Surrogate-model predictions

TaNi3(001)/Ga2Se3(010) by estimated r2SCAN+rVV10 (remark: this method failed a lab check: work of separation) -> interfacial work of separation 1.9 J/m²
Nb3Sn(110)/Hf2Te(001) by estimated r2SCAN+rVV10 -> interfacial work of separation 2.5 J/m²
Sn2S3(101)/cubic ZnS(110) by estimated r2SCAN+rVV10 -> interfacial work of separation 0.3 J/m²
NbGe2(0001)/Ba5Nb4O15(0001) by estimated r2SCAN+rVV10 (remark: this method failed a lab check: work of separation) -> interfacial work of separation 0.8 J/m²
P42/nmc Nb4O5(201) on R-3m RbLuO2(0001) by estimated r2SCAN+rVV10 (remark: this method failed a lab check: work of separation) -> interfacial work of separation 0.3 J/m²
NdHg(100)/LaCuOSe(100) by estimated r2SCAN+rVV10 (remark: this method failed a lab check: work of separation) -> interfacial work of separation 1.7 J/m²
P63/mmc NbSe2(0001) on R-3m As(0001) by estimated r2SCAN+rVV10 -> interfacial work of separation 0.4 J/m²
Fm-3m Co(110) on Pm-3m SrTl(110) by estimated r2SCAN+rVV10 -> interfacial work of separation 2.2 J/m²
NdAlO3(11-20)/GdGaO3(100) by estimated r2SCAN+rVV10 -> interfacial work of separation 2.9 J/m²
PtSn2(110)/V(110) by estimated r2SCAN+rVV10 -> interfacial work of separation 3.1 J/m²
Fm-3m NbN(100) on Im-3m Na(100) by estimated r2SCAN+rVV10 -> interfacial work of separation 0.6 J/m²
HfSiS(001)/SrSn2As2(0001) by estimated r2SCAN+rVV10 -> interfacial work of separation 0.5 J/m²
Al(111)/LiF(100) by estimated r2SCAN+rVV10 (remark: this method failed a lab check: work of separation) -> interfacial work of separation 0.3 J/m²
SrTl(110)/Sn(100) by estimated r2SCAN+rVV10 -> interfacial work of separation 1.3 J/m²
Fm-3m Au(111) on R-3m RbLuS2(0001) by estimated r2SCAN+rVV10 (remark: this method failed a lab check: work of separation) -> interfacial work of separation 0.4 J/m²
LiPb(10-11)/RbErO2(0001) by estimated r2SCAN+rVV10 (remark: this method failed a lab check: work of separation) -> interfacial work of separation 0.3 J/m²